# ML estimates for known or invented materials (not first-principles results)

| crystal | symmetry | system | method | remark | result |
|---|---|---|---|---|---|
| La0.5Bi0.5ScO3–LaSc0.75In0.25O3 heterointerface grown on Ba0.5Pb0.5ZrO3(001) | - | - | an ML model of a dielectric-dependent hybrid+SOC | this method failed a lab check | valence band offset ΔEv (positive if lower in LaSc0.75In0.25O3) 0.57 eV |
| tetragonal LiErTe2 | P-421m | (100)-oriented surface | ML-r2SCAN+rVV10 | - | specific surface energy 0.57 J/m2 |
| orthorhombic Sr14Cu22Mo2Pt9Rh14 | Cmmm | - | ML-r2SCAN meta-GGA | - | K0 105 GPa |
| hexagonal Na3Y2Mg3N5 | P63/mmc | - | ML-HSE06 hybrid DFT | - | predicted bandgap 2.02 eV |
| amorphous Te0.67In0.33 | - | - | ML-r2SCAN+rVV10 | a learned potential made the glass | material density 5.71 g cm⁻³ |
| orthorhombic Ta10Si2Ge4Sb6Mo5 | Cmce | - | ML-r2SCAN meta-GGA | - | modulus of elasticity in shear 73 GPa |
| KSn7C2O8F5 | P-1 | F migration by the interstitial mechanism, charge: -1, path: the easiest | ML-HSE06 on a learned potential's paths | - | migration energy 0.45 eV |
| amorphous S0.55Sb0.3As0.15 | - | - | ML-r2SCAN with HSE06's shift | a learned potential made the glass; this method failed a lab check | predicted Tauc gap 1.70 eV |
| tetragonal Cs2NpBr2Cl4 | I4/mmm | - | ML-HSE06 hybrid DFT | - | predicted bandgap 3.44 eV |
| Nb dissolved in Pd at 850 K | - | - | ML-r2SCAN meta-GGA | - | Gibbs free energy of grain boundary segregation -0.07 eV |
| rhombohedral NiCu | R-3m | (02-21)-oriented surface | ML-r2SCAN meta-GGA | - | specific surface energy 2.08 J/m2 |
| monoclinic Ba2VO(AsO4)2 | Cc | - | ML-r2SCAN+U | - | K0 73 GPa |
| In0.3125Ga0.6875As/In0.75Ga0.25As0.8125P0.1875 on GaSb(001) | - | - | ML-HSE06+SOC | this method failed a lab check | valence band offset ΔEv (positive if lower in In0.75Ga0.25As0.8125P0.1875) 0.19 eV |
| Fe2CuGe2/c-BN(110) contact | - | - | ML-r2SCAN meta-GGA | - | interface energy E_int 3.93 J/m2 |
| tetragonal MgGa2Te4 | I-4 | - | ML-r2SCAN and r2SCAN+rVV10 | - | static relative permittivity 10.3 |
| NaF(100) with a Bi2Se3(0001) overlayer | - | - | ML-r2SCAN+rVV10 with HSE06 band edges | - | valence band offset ΔEv (positive if lower in NaF) 2.71 eV |
| crystalline Re on amorphous SiO2 | - | - | ML-r2SCAN meta-GGA | a learned potential made the glass; this method failed a lab check | effective work function of the metal on the dielectric 4.55 eV |
| N dissolved in Cu at 600 K | - | - | ML-r2SCAN meta-GGA | - | Gibbs free energy of grain boundary segregation -0.61 eV |
| F dissolved in Al at 600 K | - | - | ML-r2SCAN meta-GGA | - | Gibbs free energy of grain boundary segregation -0.75 eV |
| Cu3Te2S | Immm | - | ML-r2SCAN meta-GGA | - | predicted bandgap 0.00 eV |
| trigonal Mg10(PO4)6S | P-3 | T = 300 K | ML-r2SCAN meta-GGA | - | κ_lat without phonon-isotope scattering 4.0 W/(m K) |
| orthorhombic AgNiFeSnO5 | Pmn21 | (010)-oriented surface | ML-r2SCAN+U | - | IP 5.51 eV |
| orthorhombic Y5Mn2C7 | Cmmm | (010)-oriented surface | ML-r2SCAN meta-GGA | - | workfunction 2.72 eV |
| TiO2 | P42/mnm | (110) surface | ML-r2SCAN meta-GGA | - | IP 7.65 eV |